amorphous Al0.36La0.32Mg0.22Si0.1Ox | ML-r2SCAN (remark: a learned potential made the glass) | estimated Eg (with band tails) 4.09 eV
Ti2OSe2 in No. 11 | ML-r2SCAN | E_form -1.92 eV atom⁻¹